ML-r²SCAN+rVV10 predicts that TaHf (space group P4/nmm) has a shear modulus G of 57 GPa.
ML-r²SCAN+rVV10 predicts that ordered BaSn1.75Ge0.25Sb2 (space group Fmm2) has a shear modulus G of 18.2 GPa.